Estimates, from a fitted model

Columns: ML-estimated bandgap [electron volts]; ML-estimated shear modulus [GPa]; ML-estimated highest phonon frequency [THz]; ML-estimated bulk modulus K [GPa]; ML-estimated optical dielectric constant
EuPO₃ 2.71, 36.8, 29, 72, 3.09
VCu₃AgTe₄ 0.74, 19.9, 8.4, 40.3, 10.4
Tl₂Ag₂SnS₄ 1.89, 11.5, 10, 26.5, 7.3
BiRu₀.₉₈Rh₀.₀₂Se 0.31, 62, 8.1, 107, 25.7
GeBi₄Se₇ 0.42, 21.7, 5.5, 45.4, 23.1
Al₂SiAg₂S₆ 3.38, 20.5, 18, 45.8, 5.1
DyAl₀.₉₉In₀.₀₁S₃ 3.02, 35.5, 14, 76, 6.1
Ag₂Mo₀.₉₅Sb₀.₀₅O₄ 3.29, 11.6, 26, 73, 4.32
Al2B4O9 7.54, 94, 42, 128, 2.73
Zn₀.₈Mn₀.₂O 3.12, 39.9, 18, 133, 3.79
InSb₂Se₄F 1.34, 15.1, 8.4, 31.5, 11.2
Mn₀.₈V₀.₂OF 2.17, 39.4, 24, 89, 3.83
Sr0.98Mn0.02O 4.77, 58, 7.9, 96, 3.52
Sr₀.₂₉₄La₀.₆₈₆FeO₃ 2.17, 79, 21, 161, 5.5
ZnCdGa2Ir2S8 1.86, 37.1, 12, 96, 7.5
Na₂Mg(GeTe₃)₂ 1.10, 9.1, 9.0, 20.1, 7.6
TlCl₃O₉ 5.39, 8.3, 34, 16.5, 2.94
P-1 CsLi3PbO4 2.69, 29.7, 19, 54, 3.60
ZnAg2GeSe4 1.61, 16.9, 8.2, 51, 7.4
Mg₃CrO₅Br₁.₄Cl₀.₆ 2.74, 24.3, 28, 46.3, 3.14
CdAlSbTe 1.77, 21.5, 9.4, 50, 8.7
Cs₀.₁₅Rb₂.₈₅InS₃ 3.18, 8.9, 9.3, 20.2, 3.59
Br₃Co 1.76, 8.9, 8.3, 14.9, 5.2
PbEuO₂I 2.06, 25.4, 13, 50, 5.5